Approximate values from a learned model for known or invented materials (not first-principles results)

[ML-r2SCAN+rVV10 with HSE06 band edges] cubic aluminum phosphide (110)/tetragonal zinc gallium telluride (001) stack, fit 2: valence band discontinuity ΔEv (positive if higher in AlP) = -0.7 eV
[ML-r2SCAN+rVV10 with HSE06 band edges] P42/mnm MgF2(100) on P21/m In6S7(100): valence band discontinuity ΔEv (positive if higher in MgF2) = -6.0 eV
[ML-r2SCAN+rVV10 with HSE06 band edges] Fm-3m CaSe(100) on I41/a BaWO4(001): valence band discontinuity ΔEv (positive if higher in CaSe) = 3.4 eV
[ML-r2SCAN+rVV10 with HSE06 band edges] P-3m1 MgI2(0001) on Cmcm Ta3N5(001): valence band discontinuity ΔEv (positive if higher in MgI2) = -1.9 eV
[ML-r2SCAN+rVV10 with HSE06 band edges] R-3m Ge4As2Te7(0001) on Pmc21 AlInN2(100) [wurtzite (11-20)]: valence band discontinuity ΔEv (positive if higher in Ge4As2Te7) = 1.2 eV
[ML-r2SCAN+rVV10 with HSE06 band edges] Imma Ca3GeO(110) on P4mm BaTiO3(100): valence band discontinuity ΔEv (positive if higher in Ca3GeO) = 3.7 eV
[ML-r2SCAN+rVV10 with HSE06 band edges] tetragonal lead chlorofluoride (001)/cubic carbon(100) stack: valence band discontinuity ΔEv (positive if higher in PbClF) = -1.1 eV
[ML-r2SCAN+rVV10 with HSE06 band edges] Fm-3m Tl2PtCl6(111) on Cc BiScO3(010): valence band discontinuity ΔEv (positive if higher in Tl2PtCl6) = -0.4 eV